Output of a DFT surrogate.

| Formula | Symmetry | Theory | Result |
|---|---|---|---|
| K2PdCu(NO2)6 | Fmmm | ML-r2SCAN and HSE06 | highest polar longitudinal frequency 1506 cm-1 |
| Th2MnB10 | Pbam | ML-r2SCAN | least unscreened plasma energy over polarisations 2.55 eV |
| BaIn4Sn3 | P4/mmm | ML-r2SCAN | formation energy with spin-orbit coupling -0.25 eV/atom |
| La3Zn2InRh6 | Fmmm | ML-r2SCAN | permittivity at 633 nm (ε1) -0.4 |
| Ca2Mg6Zr | P6/mmm | ML-r2SCAN | resistivity times mean free path along worst axis 26.6 ×10⁻¹⁶ Ω m² |
| Fm-3m SrCl2(111) on P21/c As2S3(010) | - | ML-r2SCAN+rVV10 with HSE06 band edges | conduction offset (film less substrate) 2.31 eV |
| Zn2SiTe2Se2 | I-4 | ML-r2SCAN+rVV10 | volume 26.2 Å³/atom |
| ZnP2(001) [P43212] on MgSb2O6(001) [P42/mnm] | - | ML-r2SCAN+rVV10 | interface dipole -1.14 eV |